Neural-network predictions for possibly hypothetical materials

With ML-r²SCAN, we obtain for BaYMgNbO6 in No. 1 a hole effective mass of 3.7 m_0. With ML-r²SCAN+rVV10 with HSE06 band edges, we obtain for the point defect N_S in Ga2TeS2 in No. 109 (at the allowed chemical potentials that minimize its formation energy) (remark: further charges may be stable) a formation energy with the Fermi level at midgap of 1.56 eV.